{"formula": "P-4m2 InGaAs2(100) [zincblende (110)] on Pbam PbZrO3(100)", "xc": "ML-r2SCAN+rVV10", "remark": "this method failed a lab check", "work of separation [J/m^2]": 0.67}
{"formula": "GaAs(110) (F-43m) covered by SrHfO3(101) (Pnma), fit 2", "xc": "ML-r2SCAN+rVV10", "remark": "this method failed a lab check", "work of separation [J/m^2]": 0.81}
{"formula": "ZnSe(110) (F-43m) covered by Si3Ge(112) (P-4m2) [diamond structure (110)]", "xc": "ML-r2SCAN+rVV10", "remark": "this method failed a lab check", "work of separation [J/m^2]": 1.83}
{"formula": "Zr3GeO8(103) (I-42m) covered by Li3TaO4(010) (C2/c)", "xc": "ML-r2SCAN+rVV10", "remark": "this method failed a lab check", "work of separation [J/m^2]": 1.68}
{"formula": "PtS(101) (P4_2/mmc) covered by In(101) (I4/mmm)", "xc": "ML-r2SCAN+rVV10", "remark": "this method failed a lab check", "work of separation [J/m^2]": 1.48}
{"formula": "InSb(110) (F-43m) covered by NiSb2(010) (Pnnm)", "xc": "ML-r2SCAN+rVV10", "remark": "this method failed a lab check", "work of separation [J/m^2]": 0.87}
{"formula": "P63/mmc Zr(10-11) on R-3m YOF(0001)", "xc": "ML-r2SCAN+rVV10", "remark": "this method failed a lab check", "work of separation [J/m^2]": 0.81}
{"formula": "TiAl3(001) (I4/mmm) covered by RbCl(100) (Fm-3m)", "xc": "ML-r2SCAN+rVV10", "remark": "this method failed a lab check", "work of separation [J/m^2]": 0.46}
{"formula": "Fm-3m CdF2(110) on P21/m Ir4Si5(001)", "xc": "ML-r2SCAN+rVV10", "remark": "this method failed a lab check", "work of separation [J/m^2]": 2.10}
{"formula": "RbHoSe2(10-14) (R-3m) covered by CsS(101) (Immm)", "xc": "ML-r2SCAN+rVV10", "remark": "this method failed a lab check", "work of separation [J/m^2]": 0.35}
{"formula": "Im-3m Cs(110) on Fm-3m TaN(100)", "xc": "ML-r2SCAN+rVV10", "remark": "this method failed a lab check", "work of separation [J/m^2]": 0.44}
{"formula": "Ba3In2O6(001) (I4/mmm) covered by NaLuS2(0001) (R-3m)", "xc": "ML-r2SCAN+rVV10", "remark": "this method failed a lab check", "work of separation [J/m^2]": 0.73}
{"formula": "CdP2(110) (Pna2_1) covered by TaN(11-20) (P-62m), fit 3", "xc": "ML-r2SCAN+rVV10", "remark": "this method failed a lab check", "work of separation [J/m^2]": 0.85}
{"formula": "MgTe(10-10) (P6_3mc) covered by WB(001) (I4_1/amd)", "xc": "ML-r2SCAN+rVV10", "remark": "this method failed a lab check", "work of separation [J/m^2]": 1.01}
{"formula": "InF3(10-14) (R-3c) covered by TaGe2(0001) (P6_222), fit 2", "xc": "ML-r2SCAN+rVV10", "remark": "this method failed a lab check", "work of separation [J/m^2]": 1.67}
{"formula": "Nb3Te4(10-10) (P6_3/m) covered by Si3Ge(210) (P-4m2) [diamond structure (310)]", "xc": "ML-r2SCAN+rVV10", "remark": "this method failed a lab check", "work of separation [J/m^2]": 1.44}